# Values estimated by a neural network for materials that may not exist (not first-principles results)

When cubic Li(110) on top of rhombohedral Ga2O3(0001) is calculated with ML-r²SCAN+rVV10, the shortest distance across is 1.92 Å.
We ran ML-r2SCAN on Tc6Nb7Dy7B16 in P6/mmm, hexagonal and found that its permittivity at 633 nm (ε2) is 23.1.
We ran ML-r²SCAN + SOC on potassium selenide in Fm-3m, cubic and found that its conduction spin splitting is 0.0 meV.
We ran ML-r2SCAN on Sn3S3Cl in Pm-3m, cubic and found that its states at Fermi level is 0.370 per eV per atom.
We ran ML-r²SCAN+U on Rb2Mo6VCl18 in R-3 and found that its zero point energy is 34.1 meV/atom.
When YGa2P3 in Cc is calculated with ML-r2SCAN, the density is 4.07 g/cm³.
When BiRb5Se4 in C2/m, monoclinic is calculated with ML-r2SCAN, the volume is 39.4 Å³ per atom.
We ran ML-r²SCAN shifted to the HSE06 gap on MnZnBa2O2S2 in P3m1, trigonal and found that its refractive index at 589 nm (across c) is 2.20.
When Sc2CoAu in P-3 is calculated with ML-r2SCAN, the cohesive energy is 4.62 eV/atom.
When SnAu2SrSe3S in P1, triclinic is calculated with ML-r2SCAN, the r2SCAN gap without the coupling is 0.87 eV.
When Mo6YSr9 in I4/m, tetragonal is calculated with ML-r2SCAN, the resistivity times mean free path is 40.2 ×10⁻¹⁶ Ω m².
When Pd3CuZr in C2/m, monoclinic is calculated with ML-r2SCAN, the interband ε2 (1.25 eV) is 26.8.